formula; space group; method; effective mass of electrons [m0]
NbCs5O4Br2; Amm2; ML-r²SCAN+rVV10; 0.55
AgInSiS4; I-4; ML-DFT-r2SCAN; 0.30
Mo2V3O6F13; P2_1/c; ML-r²SCAN+U; 23.3
Na4FeAsO6; C2; ML-r²SCAN+U; 9.8
C30H28P2O4S4; P-1; ML-r²SCAN+rVV10; 5.0
Ge2TaO6; Pc; ML-DFT-r2SCAN; 2.15
Pb2Th2Br3Cl9; P-31c; ML-r²SCAN+rVV10; 5.4
Ce2Se2BrCl; I422; ML-r²SCAN+rVV10; 15.1